Machine-learning estimates, not calculations

Within ML-predicted r2SCAN+rVV10, the Sr(111)/KBr(001) (rock salt type) interface (remark: this method failed a lab check: a work of adhesion's change between two substrates) is found to have a work of separation of 0.22 J m⁻².
Within ML-predicted r2SCAN+rVV10, R-3m PtCoO2(0001) on Pnma YAlO3(100) (remark: this method failed a lab check: work of separation) is found to have a work of separation of 2.7 J m⁻².
Within ML-predicted r2SCAN+rVV10, I-42d AgAlTe2(110) with a Fm-3m Na2Te(111) overlayer is found to have a work of separation of 0.27 J m⁻².
P63/mmc InGaO3(0001) with a F-43m BeS(111)A overlayer was studied in ML-predicted r2SCAN+rVV10, where its work of separation equals 2.38 J m⁻².
Within ML-predicted r2SCAN+rVV10, F-43m CdS(100) with a Fm-3m TbAs(100) overlayer (remark: this method failed a lab check: work of separation) is found to have a work of separation of 1.04 J m⁻².
Pm-3m RbCaF3(110) with a F-43m NbRuSb(110) overlayer was studied in ML-predicted r2SCAN+rVV10, where its work of separation equals 1.38 J m⁻².
Pnma Cr3C2(001) on Fm-3m Pt(110) was studied in ML-predicted r2SCAN+rVV10, where its work of separation equals 5.11 J m⁻².
Cmmm Ta5B6(010) with a P63/mmc Ho(0001) overlayer was studied in ML-predicted r2SCAN+rVV10, where its work of separation equals 4.23 J m⁻².
Within ML-predicted r2SCAN+rVV10, Pm-3m LuMg(100) on Pnma Cr3C(011) is found to have a work of separation of 3.92 J m⁻².
Within ML-predicted r2SCAN+rVV10, I-42d SiO2(001) with a Fm-3m ZrN(100) overlayer (remark: this method failed a lab check: work of separation) is found to have a work of separation of 1.72 J m⁻².
P6/mmm ThIr5(0001) with a R-3m Pt3Te4(0001) overlayer was studied in ML-predicted r2SCAN+rVV10, where its work of separation equals 2.31 J m⁻².
P63/mmc Cd(10-11) with a Pm-3m NiAl(110) overlayer was studied in ML-predicted r2SCAN+rVV10, where its work of separation equals 2.08 J m⁻².